O on F's site in TbAgOF3 (P4/nmm) was studied in ML-r2SCAN with HSE06 band edges (remark: further charges may be stable; 4f levels left out), where its E(0/-) - E<sub>VBM</sub> equals 1.2 eV.
Within ML-r2SCAN with HSE06 band edges, substitutional tungsten on the niobium site in cation-ordered rock-salt lithium orthoniobate (remark: further charges may be stable) is found to have an E(0/-) - E<sub>VBM</sub> of 4.9 eV.
Al on Si's site in Cu2ZnSiSe2S2 (C2) was studied in ML-HSE06 (remark: further charges may be stable), where its E(0/-) - E<sub>VBM</sub> equals 0.1 eV.
A vacant silver site in AlAgBaSe<sub>3</sub> (P1, No. 1) was studied in ML-r2SCAN+rVV10 with HSE06 band edges (remark: further charges may be stable), where its E(0/-) - E<sub>VBM</sub> equals 0.2 eV.
N on O's site in C7H7LiO4 (P21/c) was studied in ML-HSE06 (remark: further charges may be stable), where its E(0/-) - E<sub>VBM</sub> equals 2.0 eV.
Within ML-r2SCAN+rVV10 with HSE06 band edges, substitutional sulfur on the phosphorus site in P<sub>2</sub>Te<sub>3</sub> (P2<sub>1</sub>/c, No. 14) (remark: further charges may be stable) is found to have an E(0/-) - E<sub>VBM</sub> of 0.7 eV.
Substitutional lithium on the strontium site in NbAlSr<sub>4</sub>O<sub>8</sub> (P2<sub>1</sub>/c, No. 14) was studied in ML-HSE06 (remark: further charges may be stable), where its E(0/-) - E<sub>VBM</sub> equals 0.8 eV.
A vacant nitrogen site in Be(N<sub>3</sub>)<sub>2</sub> (beryllium azide) (P6<sub>3</sub>/mmc, No. 194) was studied in ML-r2SCAN+rVV10 with HSE06 band edges (remark: further charges may be stable), where its E(0/-) - E<sub>VBM</sub> equals 4.1 eV.
A vacant indium site in ordered In<sub>0.5</sub>Al<sub>0.5</sub>Sb (R3m, No. 160) was studied in ML-r2SCAN+rVV10 with HSE06 band edges (remark: further charges may be stable), where its E(0/-) - E<sub>VBM</sub> equals 0.1 eV.
Substitutional nitrogen on the oxygen site in HfSiO<sub>4</sub> (hafnium silicate) (I4<sub>1</sub>/a, No. 88) was studied in ML-r2SCAN with HSE06 band edges (remark: further charges may be stable), where its E(0/-) - E<sub>VBM</sub> equals 2.5 eV.
Substitutional nitrogen on the oxygen site in CuLiO (I4/mmm, No. 139) was studied in ML-HSE06 (remark: further charges may be stable), where its E(0/-) - E<sub>VBM</sub> equals 0.9 eV.
Within ML-r2SCAN with HSE06 band edges, Mn on Y's site in Y2OS2 (P21/c) (remark: further charges may be stable) is found to have an E(0/-) - E<sub>VBM</sub> of 1.1 eV.